amorphous Si56Zr22N9B13 at 2.329 g/cm³ / ML-r²SCAN+rVV10 (remark: a learned potential made the glass) / formation energy: -0.2 eV/atom